Estimates, from a fitted model

# ML-estimated microhardness [GPa]; ML-estimated thermal conductivity [W/m·K]; ML-estimated volume per atom [Å³]; ML-estimated melting point [K]; ML-estimated incompressibility [GPa]
Zr0.675Ti0.225Fe6Sn6: 5.9, 4.34, 16.7, 1400, 115
Ti3SnSi2: 9.7, 9.4, 16.5, 1800, 130
Al2SnS4: 2.03, 1.41, 22, 1200, 30.1
Mo0.8Ag0.2: 4.26, 35.3, 15.9, 1900, 229
V0.72Ta0.28B2: 26.8, 63, 8.1, 3000, 272
RbF0.7Cl0.3: 0.255, 1.36, 26, 980, 24.0
NiOS: 7.6, 5.6, 13.0, 1200, 95
Li5YSi2C: 4.23, 2.52, 15.6, 1200, 52
DyB4Fe: 19.1, 19.1, 9.6, 2400, 204
BaGe3Au: 2.98, 29.4, 22, 1200, 71
SrBi2Ge2O2: 2.89, 4.94, 23, 970, 54
EuDySrS3: 3.06, 1.76, 25, 2000, 59
SmMn6Zn6: 4.97, 10.0, 15.5, 1300, 89
RbSm2AgSe4: 1.80, 1.07, 28, 1500, 44.3
VNiO3: 9.7, 5.2, 9.8, 1800, 174
Pd0.6Au0.4: 1.40, 79, 15.6, 1500, 183